A fitted model's guesses for possibly hypothetical materials (not calculations)

When YNbO4 (#13) is calculated with ML-DFT (r2SCAN), the highest lattice vibrational frequency is 839 cm^-1.